Approximate values from a learned model for materials that may not exist.

- Ni2Cu9Se (P4/mmm, #123): ML-DFT (r2SCAN) Fermi-level density of states 0.398 per eV per atom